# Machine-learning estimates (not simulated directly)

Calculations on Cu4 Mo3 Pr2 Si6 V3 (P-3) with ML-DFT-r2SCAN yield an imaginary part of the interband dielectric function at 3 eV of 15.8.
With ML-r2SCAN+rVV10, we obtain for In9 O15 Re1 Sb4 (R3c) a cohesive energy Ec including the spin-orbit interaction of 4.21 eV atom⁻¹.
Calculations on Pd(001) on ZrSi(210) with ML-r2SCAN+rVV10 (remark: this method failed a lab check) yield an effective work of adhesion min(W_sep, 2γ_metal) of 4.21 J/m^2.
Calculations on Cu2 Ir11 Pd2 Si2 (P2/m) with ML-DFT-r2SCAN yield a total magnon bandwidth W_mag of 215 meV.